Estimated by a model fitted to DFT

Compound & Symmetry & Case & Theory & Migration barrier [eV] \\
\hline
zinc telluride ZnTe & F-43m, no. 216 & tin–vacancy pair moving on the zinc sublattice, zinc-blende, net charge 0 & ML-r2SCAN & 1.5 \\
SiC & F-43m, no. 216 & rhenium–vacancy pair moving on the silicon sublattice, 3C, triply positive & estimated HSE06 & 5.99 \\
zinc oxide ZnO & P63mc, no. 186 & titanium–vacancy pair moving on the zinc sublattice, wurtzite, net charge 0 & ML-predicted HSE06 & 1.52 \\